Rough figures, taken from calculations and perturbed at random.

This section concerns oxygen-vacancy-assisted migration of oxygen-site chlorine in wurtzite BeO (q=+1) (remark: At the highest saddle the closed shell isn't the lowest electronic state), whose max. ETS over solute jumps in approximate hybrid DFT (HSE06) is about 4.86 eV.
The max. ETS over solute jumps that approximate DFT (r2SCAN) assigns to Mg migration by the vacancy mechanism in TaC (Fm-3m, rock-salt, on Ta's site, paired with a vacancy of Ta) (remark: The lowest form has the vacancy as far from the guest as the definition allows, so they may repel, and be kept together only by the definition) is about 3.09 eV.
At the approximate DFT (r2SCAN) level, the max. ETS over solute jumps for Al migration by the vacancy mechanism in Nb (Im-3m, bcc, on Nb's site, paired with a vacancy of Nb) is about 0.47 eV.
With the approximate hybrid DFT (HSE06) functional, the max. ETS over solute jumps for scandium-vacancy-assisted migration of scandium-site magnesium in bixbyite Sc2O3 (q=-4) (remark: The guest and the vacancy have formal charges of one sign, so they may repel, and be kept together only by the definition) works out to 1.68 eV.
The max. ETS over solute jumps obtained with approximate hybrid DFT (HSE06) for In migration by the vacancy mechanism in SnO2 (P42/mnm, rutile, on Sn's site, paired with a vacancy of Sn, charge -5) (remark: r2SCAN's barrier changed by -0.46 eV from the smaller supercell to the larger, so it may not be converged in the cell's size; The guest and the vacancy have formal charges of one sign, so they may repel, and be kept together only by the definition) is 2.03 eV.
